ML-r2SCAN shifted to the HSE06 gap gives hexagonal Na2Ba6Cr2Pd2O17 (space group P6_3/mmc) an onset of direct absorption at 1 per μm of 2.7 eV.
ML-r2SCAN+rVV10 shifted to the HSE06 gap gives rhombohedral K3GdCl6 (space group R3) an onset of direct absorption at 1 per μm of 6.6 eV.